Surrogate-model predictions

beta-Ga2O3 [C2/m], Ti on Ga's site next to interstitial F; estimated hybrid DFT (HSE06) (remark: shallow levels aren't counted); E(0/-) - E_VBM: 4.05 eV
monoclinic O₂Zr [P2₁/c], (Niᵢ–In_{Zr}) defect complex; estimated hybrid DFT (HSE06) (remark: shallow levels aren't counted); E(0/-) - E_VBM: 3.42 eV
α-quartz SiO2 [P3221], Lu on Si's site next to Lu on Si's site; ML-hybrid DFT (HSE06) (remark: shallow levels aren't counted); E(-/2-) - E_VBM: 3.55 eV
α-Al₂O₃, (Beᵢ–Ni_{Al}) defect complex; ML-predicted hybrid DFT (HSE06) (remark: shallow levels aren't counted); E(0/-) - E_VBM: 6.05 eV
h-BN [P63/mmc], Lu on B's site next to Si on B's site; ML-hybrid DFT (HSE06) (remark: shallow levels aren't counted); E(0/-) - E_VBM: 3.78 eV
HfO2 [Pca21], S on O's site next to Sr on Hf's site; ML-hybrid DFT (HSE06) (remark: shallow levels aren't counted); E(4+/2+) - E_VBM: 1.58 eV